ML estimates (not calculations).

With ML-r2SCAN+rVV10, we obtain for the ZrB12(100)/Hf2Te(100) interface a minimum distance across the interface d_min of 2.25 Å.
Calculations on Mg3Ni8 (C2/m) with ML-r2SCAN meta-GGA yield an Im ε_inter at ħω = 0.75 eV of 60.
With ML-r2SCAN meta-GGA, we obtain for Cu1 Ni1 O2 (I41/amd) (at 300 kelvin) a thermal diffusivity α (lattice only) of 7.2 mm²/s.
Calculations on LiAg4F5 (I4/m) with ML-r2SCAN meta-GGA yield a m*h,∥c of 5.3 m0.